Surrogate-model predictions

We ran ML-r²SCAN+rVV10 on the rock salt-structured HfN (110)/Pb (001) interface (remark: this method failed a lab check) and found that its interfacial work of separation is 1.79 J/m2.
We ran ML-r²SCAN+rVV10 on the zircon-structured YPO<sub>4</sub> (100)/Pb (111) interface (remark: this method failed a lab check) and found that its interfacial work of separation is 0.43 J/m2.
When the ThH2-structured Pt<sub>2</sub>Si (101)/Mo (110) interface is calculated with ML-r²SCAN+rVV10 (remark: this method failed a lab check), the interfacial work of separation is 3.82 J/m2.
When the B-terminated aluminium diboride-structured TiB<sub>2</sub> (0001)/Co (0001) interface is calculated with ML-r²SCAN+rVV10 (remark: this method failed a lab check), the interfacial work of separation is 5.01 J/m2.
We ran ML-r²SCAN+rVV10 on the rock salt-structured BaO (001)/TiN (001) interface (remark: this method failed a lab check) and found that its interfacial work of separation is 0.73 J/m2.
We ran ML-r²SCAN+rVV10 on the rock salt-structured ZrC (001)/Au (111) interface (remark: this method failed a lab check) and found that its interfacial work of separation is 2.03 J/m2.
When the Ta-terminated ε-Fe2N-structured Ta<sub>2</sub>N (10−11)/Ru (0001) interface is calculated with ML-r²SCAN+rVV10 (remark: this method failed a lab check), the interfacial work of separation is 5.32 J/m2.
We ran ML-r²SCAN+rVV10 on the orthorhombic perovskite-structured CaTiO<sub>3</sub> (001)/Re (0001) interface (remark: this method failed a lab check) and found that its interfacial work of separation is 1.49 J/m2.
When the C (001) (diamond type)/TiAl (101) interface is calculated with ML-r²SCAN+rVV10 (remark: this method failed a lab check), the interfacial work of separation is 3.82 J/m2.
We ran ML-r²SCAN+rVV10 on the thortveitite-structured Y<sub>2</sub>Si<sub>2</sub>O<sub>7</sub> (111)/Cu (111) interface (remark: this method failed a lab check) and found that its interfacial work of separation is 0.81 J/m2.
When the fluorite-structured ThO<sub>2</sub> (110)/Cd (0001) interface is calculated with ML-r²SCAN+rVV10 (remark: this method failed a lab check), the interfacial work of separation is 0.79 J/m2.
When Pt(111) on B-ended ZrB2(0001) (aluminium diboride structure) is calculated with ML-r²SCAN+rVV10 (remark: this method failed a lab check), the interfacial work of separation is 4.68 J/m2.
We ran ML-r²SCAN+rVV10 on the andalusite-structured Al<sub>2</sub>SiO<sub>5</sub> (101)/Ni (001) interface (remark: this method failed a lab check) and found that its interfacial work of separation is 1.14 J/m2.
We ran ML-r²SCAN+rVV10 on the Zr-terminated orthorhombic perovskite-structured SrZrO<sub>3</sub> (101)/Sb (0001) interface (remark: this method failed a lab check) and found that its interfacial work of separation is 0.41 J/m2.
We ran ML-r²SCAN+rVV10 on Os(0001) on YVO4(100) (zircon structure) (remark: this method failed a lab check) and found that its interfacial work of separation is 1.01 J/m2.
When the berlinite-structured AlPO<sub>4</sub> (10−12)/V (110) interface is calculated with ML-r²SCAN+rVV10 (remark: this method failed a lab check), the interfacial work of separation is 1.77 J/m2.
When the N-terminated ε-Fe2N-structured Ta<sub>2</sub>N (−12−11)/Ir (001) interface is calculated with ML-r²SCAN+rVV10 (remark: this method failed a lab check), the interfacial work of separation is 4.91 J/m2.
When W(110) on GeO2(0001) (quartz structure) is calculated with ML-r²SCAN+rVV10 (remark: this method failed a lab check), the interfacial work of separation is 1.32 J/m2.
When the Al-terminated γ-LiAlO2-structured LiAlO<sub>2</sub> (101)/Tl (0001) interface is calculated with ML-r²SCAN+rVV10 (remark: this method failed a lab check), the interfacial work of separation is 0.66 J/m2.
When the rutile-structured ZnF<sub>2</sub> (100)/Tl (0001) interface is calculated with ML-r²SCAN+rVV10 (remark: this method failed a lab check), the interfacial work of separation is 0.33 J/m2.
We ran ML-r²SCAN+rVV10 on Sb(0001) on LaScO3(010) (orthorhombic perovskite structure) (remark: this method failed a lab check) and found that its interfacial work of separation is 0.79 J/m2.
We ran ML-r²SCAN+rVV10 on the spinel-structured MgGa<sub>2</sub>O<sub>4</sub> (001)/TiAl (101) interface (remark: this method failed a lab check) and found that its interfacial work of separation is 1.31 J/m2.
We ran ML-r²SCAN+rVV10 on Ir(001) on Sc2Si2O7(110) (thortveitite structure) (remark: this method failed a lab check) and found that its interfacial work of separation is 1.25 J/m2.
We ran ML-r²SCAN+rVV10 on the scheelite-structured CaWO<sub>4</sub> (112)/Al (001) interface (remark: this method failed a lab check) and found that its interfacial work of separation is 0.63 J/m2.